Surrogate-model predictions

At the ML-predicted r2SCAN+rVV10 level, the AgMg(110)–CrB-structured VB(111) interface (remark: this method has passed no lab check, and failed one on pairs that react) shows a work of separation W_sep of 2.45 J m-2.